# Properties predicted by machine learning for known or invented materials

ML-r²SCAN run on monoclinic Ag-Zn-Ga compound Ag3Zn2Ga2 (space group C2/m) finished: Im ε_inter at ħω = 0.5 eV = 89